Surrogate-model predictions

When a complex of substitutional Y on the Hf site and a Mn interstitial in monoclinic HfO2 is calculated with ML-HSE06 (remark: shallow levels aren't counted), the (0/-1) defect level below the bottom of the conduction band is 2.01 eV.
When a complex of a substitutional O dopant and a C self-interstitial in diamond (C) is calculated with surrogate HSE06 (remark: shallow levels aren't counted), the (+2/+1) defect level below the bottom of the conduction band is 4.99 eV.